Rough figures, taken from calculations and perturbed at random.

Next is the H–H complex (H_i–H_i) in sapphire (alumina), where approximate HSE06 puts the complex binding energy (positive if bound) for neutral defects at about 3.9 eV.
Result for YF3(111) with a Na(110) overlayer, approximate r²SCAN+rVV10 with HSE06 band edges level, barrier height Φ_Bn: 2.23 eV.
Approximate r2SCAN predicts the complex binding energy (positive if bound) for Si_Y′ + Si_Y′ -> (Si_Y-Si_Y)′′ for the Si–Si complex (SiY–SiY) in cubic yttrium oxide (Ia-3, no. 206) (remark: the host may rearrange around Si_Y–Si_Y(-2)) to be 0.7 eV.
We report the approximate r2SCAN solute-vacancy binding energy (positive = attractive) for diffusion of the Al_Ir-v_Ir complex in Ir (iridium) as about -0.1 eV.
The approximate PBE0 functional places the ε(2-/-) − E_v for Mg on Hf's site next to W on Hf's site in monoclinic HfO2 (P21/c) at about 4.36 eV.
Modelling a cubic RbI(100)/rhombohedral Ga2O3(01-12) heterostructure with approximate r²SCAN+rVV10 with HSE06 band edges, one finds that the hole barrier from RbI into Ga2O3 is about 1.05 eV.
Within approximate HSE06, the highest transition-state energy among solute hops for Sn migration by the vacancy mechanism in GaN (P63mc, wurtzite, on Ga's site, paired with a vacancy of Ga, charge -2) comes to about 1.96 eV.
For N incorporated on Ge or Si sites at the boundary between the Si0.5Ge0.5 layer and the underlying Si(111) (incorporated dose: 1.95x10^14 at/cm2) (remark: another sort of site lies lower; the alloy is an ordered stand-in), the site energy when replacing germanium in the interior of Si0.5Ge0.5, with the main interface site taken as zero at the approximate HSE06 level of theory is 0.28 eV.
This section concerns a cubic BAs(110)/tetragonal ZrO2(001) stack, whose work of separation (WoS) in approximate r²SCAN+rVV10 is 1.37 J m⁻².
For N on O's site next to Zn on Al's site in alpha-Al2O3 (R-3c), approximate r2SCAN gives the complex binding energy (positive if bound) for N_O•• + Zn_Al× -> (N_O-Zn_Al)•• as 1.5 eV.
Entry for the Si-on-Si0.75Ge0.25(001) heterojunction with In incorporated on an interfacial Ge or Si lattice site (incorporated dose: 1.66x10^14 at/cm2) (remark: the alloy is an ordered stand-in): approximate r2SCAN solute segregation energy ΔE_seg referenced to a bulk-like site in Si = -0.12 eV.
